Estimates, from a fitted model

For each compound: ML-estimated band gap [eV]; ML-estimated incompressibility [GPa]; ML-estimated formation enthalpy [eV/atom]
Ag<sub>10</sub>F<sub>19</sub>La<sub>2</sub>Tl is 3.11 64 -2.02
Na<sub>0.86</sub>Ag<sub>0.14</sub>InTe<sub>2</sub> is 1.36 22.3 -0.62
C<sub>4</sub>CuN<sub>4</sub>Pt is 3.37 38.8 0.29
I<sub>0.2</sub>Br<sub>0.8</sub> is 1.90 8.6 -0.16
AgH<sub>0.77</sub>F<sub>0.23</sub> (Fm-3m) is 2.47 60 -0.12
Sn0.02Ge0.98Se is 1.14 35.1 -0.28
SrBaInTaO6 is 4.06 150 -3.02
Ca<sub>5</sub>Lu<sub>14</sub>O<sub>26</sub> is 5.40 137 -3.73